Estimated by a model fitted to DFT

- monoclinic ZrO2 (P21/c), complex of N occupying one O site and Cu substituting for Zr at nearest-neighbour separation: ML-HSE06 (remark: shallow levels aren't counted) energy of the +1/0 transition above the valence band top 2.39 eV
- wurtzite ZnO, C on Zn's site next to Sn on Zn's site: ML-predicted HSE06 (remark: shallow levels aren't counted) ε(+2/+1) − E_V 2.23 eV
- ferroelectric orthorhombic HfO2, interstitial F atom paired with substitutional Ba on the Hf site at nearest-neighbour distance: estimated HSE06 (remark: shallow levels aren't counted) thermodynamic 0/-1 level above the valence band 1.04 eV
- diamond, H on C's site next to interstitial Co: estimated HSE06 (remark: shallow levels aren't counted) transition level above valence band (0/-2) 3.08 eV
- β-Ga2O3 (C2/m), Cl_i-Mn_i pair: ML-predicted HSE06 (remark: shallow levels aren't counted) transition level for +3/+2 relative to the VBM 1.87 eV
- crystalline InGaZnO4, with Ga and Zn ordered in rows, one N atom in an interstitial position and the Y_In substitutional defect side by side: ML-predicted HSE06 (remark: shallow levels aren't counted) ε(0/-1) − E_V 2.24 eV
- 4H-SiC (P63mc), complex of substitutional Al on the Si sublattice and substitutional Cl on the C sublattice: ML-estimated HSE06 (remark: shallow levels aren't counted) ε(+1/0) referenced to the valence band edge 2.52 eV
- zinc-blende SiGe, vacancy of Si next to interstitial Fe, an ordered alloy: estimated HSE06 (remark: shallow levels aren't counted) -1/-2 charge-state transition energy above the VBM 0.72 eV
- α-quartz SiO2, Ag on Si's site next to Lu on Si's site: estimated HSE06 (remark: shallow levels aren't counted) (-3/-4) level measured from the valence band maximum 5.16 eV
- zinc-blende CdTe, Al on Cd's site next to C on Te's site: estimated HSE06 (remark: shallow levels aren't counted) +1/-1 level, VBM-referenced 0.17 eV
- MgO (Fm-3m), complex of a sodium atom occupying a magnesium site and a carbon atom at an interstitial site: ML-HSE06 (remark: shallow levels aren't counted) energy of the 0/-1 transition above the valence band top 3.86 eV
- orthorhombic Si2N2O, Ge_Si-V_Si pair: ML-predicted HSE06 (remark: shallow levels aren't counted) E(0/-2) − E_VBM 2.64 eV
- hafnon, HfSiO4, Mo on Hf's site next to Te on O's site: estimated HSE06 (remark: shallow levels aren't counted) E(+4/+2) − E_VBM 0.91 eV
- α-quartz GeO2 (P3121), La_Ge-Be_i pair: ML-estimated HSE06 (remark: shallow levels aren't counted) ε(+3/+2) − E_V 0.07 eV
- zinc-blende GaP, V_Ga vacancy paired with a Na interstitial: ML-HSE06 (remark: shallow levels aren't counted) thermodynamic +1/0 level above the valence band 0.04 eV
- α-Al2O3, complex of substitutional Nb on the Al sublattice and Y at an Al site: surrogate HSE06 (remark: shallow levels aren't counted) -1/-2 level relative to the VBM 7.52 eV
- wurtzite AlN, complex of a boron atom occupying an aluminum site and a Ni_i interstitial: ML-estimated HSE06 (remark: shallow levels aren't counted) transition level above valence band (0/-1) 5.36 eV
- wurtzite BeO, nearest-neighbor pair of a Be vacancy and Br in place of one O atom: estimated HSE06 (remark: shallow levels aren't counted) -1/-3 charge-state transition energy above the VBM 9.28 eV
- α-GaN, 1NN complex of the N-on-Ga substitution with the Sc_Ga substitutional defect: ML-HSE06 (remark: shallow levels aren't counted) transition level above valence band (0/-1) 2.6 eV
- bixbyite In2O3, niobium in place of one indium atom beside potassium at an indium site: estimated HSE06 (remark: shallow levels aren't counted) transition level above valence band (+2/+1) 0.29 eV
- rutile SnO2 (P42/mnm), Ga_O-Li_i pair: ML-predicted HSE06 (remark: shallow levels aren't counted) transition level above valence band (+6/+4) 0.85 eV
- diamond cubic Si, N_i-Si_i pair: estimated HSE06 (remark: shallow levels aren't counted) location of ε(+1/-1) above the valence band edge 1.09 eV